Surrogate-model predictions

Fm-3m CoSi2(111) on R-3m KLaO2(0001)
functional: estimated r²SCAN+rVV10
remark: this method failed a lab check: work of separation
work of separation: 0.64 J/m²

Ce(001) on RuB2(210) (ruthenium diboride structure)
functional: estimated r²SCAN+rVV10
remark: this method has passed no lab check, and failed one on pairs that react
work of separation: 3.79 J/m²

Im-3m Ta(110) on Fm-3m YN(100)
functional: estimated r²SCAN+rVV10
remark: this method failed a lab check: work of separation
work of separation: 2.38 J/m²

CuRhO2 (10-14) on an AgScO2 (01-12) substrate
functional: estimated r²SCAN+rVV10
work of separation: 2.33 J/m²

Mo (100) on a SrS (100) substrate
functional: estimated r²SCAN+rVV10
remark: this method failed a lab check: work of separation
work of separation: 1.25 J/m²

WN (10-12) on a Sb2Se3 (100) substrate
functional: estimated r²SCAN+rVV10
remark: this method failed a lab check: work of separation
work of separation: 2.4 J/m²

cubic C (110) on a Rh2S3 (010) substrate
functional: estimated r²SCAN+rVV10
work of separation: 2.88 J/m²

Pm-3m Ba3SnO(100) on Fm-3m Ca(110)
functional: estimated r²SCAN+rVV10
work of separation: 1.19 J/m²

CoSi2 (111) on a TiSb2 (110) substrate
functional: estimated r²SCAN+rVV10
work of separation: 2.03 J/m²

SrCO3 (001) on a CaI2 (0001) substrate
functional: estimated r²SCAN+rVV10
work of separation: 0.21 J/m²

Cmcm YSi(001) on Fm-3m Cu(111)
functional: estimated r²SCAN+rVV10
work of separation: 2.29 J/m²

Au (111) on a KHgF3 (100) substrate
functional: estimated r²SCAN+rVV10
remark: this method failed a lab check: work of separation
work of separation: 1.06 J/m²

YNiBi (110) on a Sb2S3 (100) substrate
functional: estimated r²SCAN+rVV10
work of separation: 1.06 J/m²

W2C (101) on a Cu (110) substrate
functional: estimated r²SCAN+rVV10
work of separation: 4.08 J/m²

P-6m2 MoC(10-10) on P212121 BeO2H2(001)
functional: estimated r²SCAN+rVV10
remark: this method failed a lab check: work of separation
work of separation: 0.64 J/m²

CdSnP2 (100) on a LaOCl (001) substrate
functional: estimated r²SCAN+rVV10
work of separation: 0.42 J/m²

SrCO3 (001) on a trigonal GeO2 (10-10) substrate
functional: estimated r²SCAN+rVV10
work of separation: 1.05 J/m²

GaAs (111)B on a La2O2S (0001) substrate
functional: estimated r²SCAN+rVV10
work of separation: 0.98 J/m²

Fe (111) on a NaHoS2 (0001) substrate
functional: estimated r²SCAN+rVV10
remark: this method failed a lab check: work of separation
work of separation: 1.17 J/m²

Pd4S (001) on a NaI (100) substrate
functional: estimated r²SCAN+rVV10
remark: this method failed a lab check: work of separation
work of separation: 0.86 J/m²

TbZn (111) on a HgI2 (001) substrate
functional: estimated r²SCAN+rVV10
remark: this method failed a lab check: work of separation
work of separation: 2.58 J/m²

MnPd (110) on a GaP (110) substrate
functional: estimated r²SCAN+rVV10
remark: this method failed a lab check: work of separation
work of separation: 1.92 J/m²

cubic La (111) on a NaScO2 (10-14) substrate
functional: estimated r²SCAN+rVV10
remark: this method failed a lab check: work of separation
work of separation: 0.92 J/m²

Mo (111) on an YSF (0001) substrate
functional: estimated r²SCAN+rVV10
remark: this method failed a lab check: work of separation
work of separation: 1.12 J/m²

FeP2 (101) on a Ge (100) substrate
functional: estimated r²SCAN+rVV10
work of separation: 2.1 J/m²

YRh2 (111) on a Ti3O (10-10) substrate
functional: estimated r²SCAN+rVV10
work of separation: 3.69 J/m²

R-3m Bi2Te2Se(0001) on P63mc AlN(11-20)
functional: estimated r²SCAN+rVV10
work of separation: 0.46 J/m²

Pna21 MgGeN2(010) on I-4 Cu2ZnSnS4(001)
functional: estimated r²SCAN+rVV10
work of separation: 1.36 J/m²

Pd3S (110) on a SnS2 (0001) substrate
functional: estimated r²SCAN+rVV10
remark: this method failed a lab check: work of separation
work of separation: 1.08 J/m²

LuRh2 (100) on a GaP (110) substrate
functional: estimated r²SCAN+rVV10
remark: this method failed a lab check: work of separation
work of separation: 2.59 J/m²

P-3m1 PtSe2(0001) on Pmn21 Cu2CdGeS4(010)
functional: estimated r²SCAN+rVV10
remark: this method failed a lab check: work of separation
work of separation: 0.41 J/m²

Im-3m W(100) on P4/mmm TaRu(111)
functional: estimated r²SCAN+rVV10
work of separation: 5.79 J/m²